Predictions of a model fitted to DFT for materials that may not exist.

According to ML-r2SCAN, monoclinic Er-Al-Ni-Bi compound Er<sub>2</sub>AlNi<sub>2</sub>Bi in C2/m has a modulus of elasticity in shear of 45.6 GPa.